# Surrogate-model predictions for known or invented materials

(021)-oriented FeIr5 surface in Cmmm, no. 65 by ML-r²SCAN -> E_ads(H) from r2SCAN -0.67 eV
(010)-oriented AsSc5Se4 surface in Immm, no. 71 by ML-RPBE -> ΔE_O (RPBE) -0.72 eV
Ni2CuSb in Fm-3m, (110) surface by ML-RPBE -> ΔE_S (RPBE) -1.23 eV
TiAg4 in I4/m, (110) surface by ML-BEEF-vdW, on RPBE's structures -> ΔE_CO* (BEEF-vdW) -1.12 eV
Ti3GaN in Cmcm, (130) surface by ML-r²SCAN -> energy of adsorption of OOH (r²SCAN meta-GGA) 1.54 eV
(10-10)-oriented AuCCr2 MAX phase surface by ML-RPBE -> ΔE_H (RPBE) -0.21 eV
Ce10Cd3Hg2Pd10 in R3, (10-14) surface by an ML model of the study of adsorption in HSE06+D4 (starting from r2SCAN's structures) -> HSE06-D4 adsorption energy of CO -2.01 eV
ZrTaN2 in R-3m, (10-14) surface by an ML model of the study of adsorption in HSE06+D4 (starting from r2SCAN's structures) -> HSE06-D4 E_ad of S -1.95 eV
Hg2GeThP4 in I-4, (110) surface by ML-RPBE -> RPBE adsorption energy of CO -0.41 eV
(103)-oriented CaGa2Si2 surface in I4/mmm, no. 139 by ML-RPBE -> ΔE_S (RPBE) -1.19 eV
(101)-oriented CMn2Mo surface in C2/c, no. 15 by an ML model of the study of adsorption in HSE06+D4 (starting from r2SCAN's structures) -> HSE06-D4 adsorption energy of OH -1.26 eV
(031)-oriented CeCuNi surface in Pnma, no. 62 by ML-r²SCAN -> energy of adsorption of OH (r²SCAN meta-GGA) -2.03 eV
(001)-oriented Si4Sr3 surface in C2/m, no. 12 by ML-RPBE -> ΔE_H (RPBE) -0.27 eV
(0001)-oriented MnPt4S8 surface in P63/mmc, no. 194 by ML-RPBE -> ΔE_O (RPBE) 1.41 eV
(110)-oriented BaMgSn3 surface in I4mm, no. 107 by ML-RPBE -> RPBE adsorption energy of CO -0.28 eV
(01-18)-oriented Fe2Zn3 surface in R-3m, no. 166 by ML-RPBE -> ΔE_O (RPBE) -0.36 eV